Machine-learning estimates, not calculations

| compound | system | theory | migration barrier [eV] |
|---|---|---|---|
| tetragonal ZrO2 | migration of the Co interstitial, doubly positive | ML-estimated DFT-r2SCAN | 2.25 |
| 4H-SiC | migration of the N interstitial, doubly positive | ML-DFT-r2SCAN | 2.17 |